At the ML-r²SCAN+U+rVV10 level, Y₂Fe₂O₅ (Pna2₁) shows an estimated energy band gap of 2.13 eV.
At the ML-DFT-r2SCAN level, TiPdPb (P4̄m2) (temperature: 300) shows an average lattice thermal conductivity κ_L at 300 K without isotope scattering (Boltzmann transport equation, r2SCAN) of 6.3 W/(m K).
At the ML-r²SCAN+rVV10 level, amorphous SiAlCaON (22.9 at.% Si, 14.7 at.% Al, 5.6 at.% Ca, 23.3 at.% O and 33.5 at.% N) (remark: a learned potential made the glass) shows a Young's modulus of 167 GPa.
According to ML-r²SCAN+rVV10 with HSE06 band edges, the Cu(111)/ZnTiO₃(0001) interface has a Schottky barrier Φ_n of 2.17 eV.
According to ML-rev-vdW-DF2, SbS2 (P-3m1) has an estimated energy band gap of 0.00 eV.
According to ML-DFT-r2SCAN, the PtBi/CdZnTe₂(001) contact has an energy per unit interface area of 0.53 J/m2.
According to ML-r²SCAN with HSE06 band edges, Y vacancy in YAl3C3 (P63/mmc) (remark: further charges may be stable) has a (0/-) charge transition level above the VBM of 0.00 eV.
According to ML-DFT-r2SCAN, Co₅Nb₄Si (311̄) (C2/m) has a surface energy γ of 2.45 J/m2.
According to ML-DFT-HSE06, TeO₃ (010) (P2₁/c) (from the bulk band edges) has an ionization energy of 10.79 eV.
According to ML-DFT-HSE06, InZrF₅ (Cmce) has an estimated energy band gap of 4.17 eV.
At the ML-DFT-r2SCAN level, a neutral Cu vacancy in Be3GaCu15Ge3 (P3m1) (Cu-rich) shows a formation enthalpy of 0.13 eV.
At the ML-DFT-HSE06 level, RhSiTe₃ (P4̄) shows an estimated energy band gap of 0.62 eV.